Surrogate-model predictions

Formula, Theory, W_sep [J m⁻²]
I4/mmm Sr3Ti2O7(001) on Pnma BiCuS2(001), ML-estimated r²SCAN+rVV10, 0.51